Wherever a method is named below, the value is a machine-learned estimate of what it would give, not a calculation or measurement. Some random noise has been added.

The entry for the W (110)/TiC (110) (rock salt type) junction incorporating nitrogen impurities at 6.9e14 cm⁻² (remark: this method has passed no lab check, and failed one on pairs that react) records the ML-r2SCAN+rVV10 work of separation as 3.8 J m-2.
The ML-HSE06 hybrid DFT data give the binding energy (positive if they attract) (between neutral defects) for a Zr–Hf defect pair (Zrᵢ–Hf_Si) in Si as about 1.2 eV.
Density functional theory with ML-HSE06 hybrid DFT puts the binding energy (positive = bound) for neutral defects for the La(Cu)-Vac(Cu) complex in cuprite cuprous oxide at 3.2 eV.
What does ML-r2SCAN meta-GGA give for the segregation energy (negative when the best interface site is more stable than a site inside the semiconductor) of indium occupying one Ge site sitting between the IrSn₂ film and the Ge (110) surface (remark: an idealized interface)? about -1.1 eV.
The interfacial segregation energy obtained with ML-r2SCAN meta-GGA for the tungsten interstitial located at the SiGe (001)/HfSi₂ boundary (remark: an idealized interface) is -3.03 eV.
